Machine-learning estimates, not calculations

We ran ML-predicted HSE06 on a complex of the Hf vacancy and P substituting for O in baddeleyite-type HfO₂ and found that its binding energy Eb for P_{O}³⁺ + V_{Hf}²⁻ → (P_{O}-V_{Hf})⁺ (energy cost of separating the pair) is 7.21 eV.
When a complex of the Al vacancy and Mn substituting for Al in sapphire (Al₂O₃) is calculated with ML-predicted HSE06, the binding energy Eb for neutral defects (energy cost of separating the pair) is 2.46 eV.
We ran ML-predicted HSE06 on a complex of interstitial Al and S substituting for As in zinc-blende AlAs (F-43m) (remark: shallow levels aren't counted) and found that its (+/2+) CTL above the VBM is 1.73 eV.
We ran ML-estimated HSE06 on a complex of Ge substituting for Si and Be substituting for Si in zircon (ZrSiO₄) and found that its binding energy Eb for Be_{Si}⁺ + Ge_{Si}⁰ → (Be_{Si}-Ge_{Si})⁺ (energy cost of separating the pair) is 0.27 eV.
We ran ML-HSE06 on a complex of Zn substituting for In and Ag substituting for In in zinc-blende InP (remark: shallow levels aren't counted) and found that its (-/0) CTL above the VBM is 0.16 eV.
When Cᵢ migration in α-quartz GeO₂ (P3₁21) (charge state 0) is calculated with estimated HSE06, the migration barrier is 2.21 eV.
When Zr on W's site next to Zr on W's site in 2H-WS2 (P63/mmc) is calculated with estimated HSE06 (remark: shallow levels aren't counted), the (2-/-) CTL above the VBM is 0.49 eV.
When a complex of the F interstitial and I substituting for O in cubic In₂O₃ is calculated with surrogate HSE06, the binding energy Eb for I_{O}³⁺ + Fᵢ⁰ → (I_{O}-Fᵢ)³⁺ (energy cost of separating the pair) is 0.99 eV.